Machine-learning estimates, not calculations

According to ML-predicted HSE06 hybrid DFT, the Zr_La-F_O associate in hexagonal La2O3 has an E_bind for n-type limit, EF = Ec (isolated defects minus complex) of 0.32 eV.